Estimates for ideal, clean interfaces

Task: estimate the surrogate r²SCAN+rVV10 result for Mg (10-11) on top of Hf (10-11).
Answer: work of separation per unit area 2.8 J m⁻²

Q: What does surrogate r²SCAN+rVV10 give for the polar orthorhombic hafnia-structured HfO₂ (110)–Al₃Sc (111) interface (remark: this method failed a lab check: a work of adhesion's change between two substrates)?
A: The interface separation energy is 1.5 J m⁻².

Q: What does surrogate r²SCAN+rVV10 give for Ti₃InN (111) on top of Sb₂Te₃ (0001) (remark: this method failed a lab check: work of separation)?
A: The work of separation per unit area is 1.78 J m⁻².

Q: What does surrogate r²SCAN+rVV10 give for trigonal SiO₂ (10-11) on top of cubic GeTe (110)?
A: The work of separation per unit area is 1.25 J m⁻².

Q: What does surrogate r²SCAN+rVV10 give for ScRh₃ (100) on top of Ni₃N (0001)?
A: The work of separation per unit area is 4.37 J m⁻².

Q: What does surrogate r²SCAN+rVV10 give for P3112 V6C5(0001) on R-3m Bi(0001)?
A: The work of separation per unit area is 1.09 J m⁻².

Q: What does surrogate r²SCAN+rVV10 give for V₃Ge (110) on top of CdTe (110) (remark: this method failed a lab check: work of separation)?
A: The work of separation per unit area is 2.35 J m⁻².

Q: What does surrogate r²SCAN+rVV10 give for P4/mbm YB4(100) on P42/mnm ZnF2(100) (remark: this method failed a lab check: work of separation)?
A: The work of separation per unit area is 1.23 J m⁻².

Task: estimate the surrogate r²SCAN+rVV10 result for Nb₅B₆ (010) on top of KMgF₃ (110) (remark: this method failed a lab check: work of separation).
Answer: work of separation per unit area 0.93 J m⁻²

Task: estimate the surrogate r²SCAN+rVV10 result for LuIr₂ (100) on top of trigonal GeO₂ (10-11) (remark: this method failed a lab check: work of separation).
Answer: work of separation per unit area 2.86 J m⁻²

Task: estimate the surrogate r²SCAN+rVV10 result for Fm-3m Mg2Sn(111) on Pnma SrHfO3(010).
Answer: work of separation per unit area 1.22 J m⁻²

Task: estimate the surrogate r²SCAN+rVV10 result for NdZn (110) on top of NiSi₃P₄ (102) (remark: this method failed a lab check: work of separation).
Answer: work of separation per unit area 2.09 J m⁻²

Task: estimate the surrogate r²SCAN+rVV10 result for TiSi₂ (010) (Cmcm) on top of LaRh₂ (110).
Answer: work of separation per unit area 4.09 J m⁻²

Task: estimate the surrogate r²SCAN+rVV10 result for Pm-3m ScPt3(100) on R-3m NaHoS2(0001) (remark: this method failed a lab check: work of separation).
Answer: work of separation per unit area 0.97 J m⁻²

Q: What does surrogate r²SCAN+rVV10 give for Mo₃Al₂C (100) on top of HfGeO₄ (001) (remark: this method failed a lab check: work of separation)?
A: The work of separation per unit area is 2.12 J m⁻².

Task: estimate the surrogate r²SCAN+rVV10 result for Au (110) on top of Pd (111).
Answer: work of separation per unit area 2.9 J m⁻²